Within ML-r2SCAN+U, Co3GaCr4F21 (No. 2) (at 300 K) is found to have a phonon thermal conductivity of the isotopically pure crystal of 5.4 W/m·K.
Within ML-r2SCAN on a learned potential's paths, Ni migration by the interstitial mechanism in LuNi4As2 (P42/mnm) (path: the easiest) is found to have an activation energy for migration of 0.75 eV.